# Properties predicted by machine learning for materials that may not exist (not first-principles results)

crystal, symmetry, case, method, remark, result
Mg2TiMo2PtO12, Pmn21, -, ML-DFT-HSE06, -, ion-clamped dielectric constant 5.27
Cu₂WS₄(001)/TmNiSb(110) heterointerface, -, -, ML-r²SCAN+rVV10 with HSE06 band edges, 4f levels left out, valence band offset of Cu₂WS₄ with respect to TmNiSb -1.52 eV
Gd₂PI₂, P3̄m1, -, ML-DFT-r2SCAN, -, bulk modulus K 22.4 GPa
NbB₂/BeTe(110) contact, -, -, ML-DFT-r2SCAN, -, interfacial energy per unit area (γ_int) 1.43 J/m2
"GaAsSb (Sb content 31.25%)/In₀.₆₂₅Al₀.₁₈₇₅Ga₀.₁₈₇₅P interface, coherently strained to (001)-oriented GaAs", -, -, ML-HSE06 with spin–orbit coupling, this method failed a lab check, valence band offset of GaAs₀.₆₈₇₅Sb₀.₃₁₂₅ with respect to In₀.₆₂₅Al₀.₁₈₇₅Ga₀.₁₈₇₅P 1.00 eV
a-GeSbSe (atomic ratio Ge:Sb:Se = 8:6:86), -, -, ML-r²SCAN+rVV10, a learned potential made the glass, material density 4.36 g/cm^3
ordered W₀.₅Mo₀.₅Se₂, Cmm2, "antimony substitutional on tungsten, Δμ at the growth limit of lowest defect ΔH_f", ML-r²SCAN+rVV10 with HSE06 band edges, further charges may be stable, defect formation enthalpy with the Fermi energy at midgap 2.09 eV
Zn₂Cu₃NiO₆, Pna2₁, -, ML-DFT-r2SCAN, -, estimated energy gap 0.62 eV
amorphous Zn70Ni30 oxide, -, -, ML-r²SCAN+rVV10, a learned potential made the glass, Young modulus 88 GPa
Yb/AlGaN₂(101̄0) contact, -, -, ML-DFT-r2SCAN, -, interfacial energy per unit area (γ_int) -0.40 J/m2
Mg₂ZrHgAs₂Se₈, I222, -, ML-r²SCAN+rVV10, -, m_e* 0.53 m_0
Mo3Rh on amorphous Al2O3, -, -, ML-DFT-r2SCAN, a learned potential made the glass; this method failed a lab check, metal gate effective work function 4.17 eV